formula  space group  case  method  remark  result
interface between Ta(110) and Sn-terminated SrSnO$_3$(010)  -  -  ML-r2SCAN+rVV10  this method failed a lab check  work of separation 3.85 J/m²
Ta-Nb-Fe-W compound Ta$_{27}$Nb$_9$FeW$_3$  P2$_1$/m  (10$\bar{2}$) surface  ML-RPBE  -  adsorption energy of OH by RPBE -1.66 eV
CaSb(CO$_3$)F$_2$  P6$_3$/m  -  ML-r2SCAN+U  -  predicted band gap 3.14 eV
Nb$_3$SAu$_2$  C2/m  -  ML-DFT (PBEsol)  -  bulk modulus 171 GPa
Sn$_2$InN (tin indium nitride)  P6$_3$/mmc  neutral N vacancy, N-rich growth conditions  ML-DFT (PBEsol)  -  formation energy 0.70 eV
tricalcium diarsenide (Ca$_3$As$_2$)  I432  -  ML-r2SCAN and r2SCAN+rVV10  -  electronic permittivity 6.90
cubic GeTe(100) covered by hexagonal VB$_2$(10$\bar{1}$1)  -  -  ML-r2SCAN+rVV10  this method failed a lab check  work of separation 1.24 J/m²
K dissolved in Ag at 700 K  -  -  ML-r2SCAN meta-GGA  -  free energy of segregation to grain boundaries -0.80 eV
In$_{0.375}$Ga$_{0.625}$As$_{0.9375}$Sb$_{0.0625}$–In$_{0.125}$Al$_{0.3125}$Ga$_{0.5625}$As$_{0.75}$P$_{0.25}$ heterointerface, (110) orientation, at the in-plane lattice constant of ZnS$_{0.0625}$Se$_{0.8125}$Te$_{0.125}$  -  -  ML-HSE06 + SOC  this method failed a lab check  hole barrier from the first layer into the second 0.51 eV
gallium(III) antimonide (GaSb)  P6$_3$mc  (10$\bar{1}$0) surface  ML-r2SCAN meta-GGA  -  surface energy 0.48 J/m2
Be2Sn2N3P  C2  -  ML-r2SCANh  -  electronic permittivity 6.96
IrCe$_5$O$_{12}$ (iridium cerium oxide)  Cmmm  (100) surface  ML-r2SCAN meta-GGA  -  ionization potential 5.10 eV
PdH/AlN(000$\bar{1}$)  -  -  ML-r2SCAN meta-GGA  -  interface energy 0.92 J/m²
Tb4Cr4SiO20  I41/a  -  ML-r2SCAN meta-GGA  4f levels left out  predicted band gap 2.13 eV
fcc Cu(111) covered by orthorhombic IrSi(101)  -  -  ML-r2SCAN+rVV10  this method failed a lab check  work of separation 3.27 J/m²
C$_3$H$_{10}$NBr  P2$_1$/m  (011) surface, from the bulk band edges  ML-HSE06 hybrid DFT  -  ionization potential 6.99 eV
HgZnTe (6.25% Hg)–InAs heterointerface, (001) orientation, at the in-plane lattice constant of Cd$_{0.125}$Mg$_{0.875}$Te  -  -  ML-HSE06 + SOC  this method failed a lab check  hole barrier from the first layer into the second -0.13 eV
Sr$_8$Mn$_3$N$_8$ (strontium manganese nitride)  C2/m  (010) surface  ML-r2SCAN meta-GGA  -  work function 2.54 eV
Ra$_2$InPaO$_6$ (radium indium protactinium oxide)  Fm$\bar{3}$m  substitutional K on the Ra site  an ML model of the study of a defect (r2SCAN, against HSE06's band edges)  further charges may be stable  defect's formation energy in mid-gap, under the growth that favours it -0.64 eV
LiAl(SeO$_4$)$_2$  C2/m  calculated at 300 K  ML-r2SCAN meta-GGA  -  isotopically pure lattice thermal conductivity 2.77 W/(m K)
Sc$_4$BiAs$_2$Te  P2/m  -  ML-r2SCAN+rVV10  -  shear modulus 51 GPa
Ta$_2$Si$_9$N$_6$O$_3$  P$\bar{1}$  -  ML-r2SCAN meta-GGA  -  shear modulus 91 GPa
HfOs on AlGaN2(10-10)  -  -  ML-r2SCAN with HSE06 band edges  this method failed a lab check  electron barrier 1.43 eV
amorphous Ge63Si19Ti12Bi6 oxide  -  -  ML-r2SCAN+rVV10  a learned potential made the glass  density 3.60 g/cm³